Surrogate-model predictions

Calculations on La(111) on a tetragonal zirconia-type HfO2(001) substrate with ML-r2SCAN+rVV10 (remark: this method failed a lab check: a work of adhesion's change between two substrates) yield a work of interfacial separation per unit area of 1.83 J m-2.